K4AuPu3O12 (space group P213) by ML-r²SCAN → mean electron mass 5.2 m_e